compound, theory, remark, result
"CaTiO3/PbHf0.5Ti0.5O3, (001) orientation, at the in-plane lattice constant of LaAl0.75Ga0.25O3", an ML model of a dielectric-dependent hybrid + spin-orbit coupling, this method failed a lab check, VBM of CaTiO3 relative to PbHf0.5Ti0.5O3 -1.17 eV
"BaTiO3/Ba0.5Pb0.5TiO3, (001) orientation, at the in-plane lattice constant of Ba0.5Ca0.5TiO3", an ML model of a dielectric-dependent hybrid + spin-orbit coupling, this method failed a lab check, VBM of BaTiO3 relative to Ba0.5Pb0.5TiO3 -0.75 eV
NaSbO3/SrSn0.75Ti0.25O3 on SrTiO3(001), an ML model of a dielectric-dependent hybrid + spin-orbit coupling, this method failed a lab check, VBM of NaSbO3 relative to SrSn0.75Ti0.25O3 -0.42 eV
Ba0.5Pb0.5Hf0.25Sn0.75O3/LaGaO3 on Ba0.5Sr0.5Sn0.5Ge0.5O3(001), an ML model of a dielectric-dependent hybrid + spin-orbit coupling, this method failed a lab check, VBM of Ba0.5Pb0.5Hf0.25Sn0.75O3 relative to LaGaO3 0.23 eV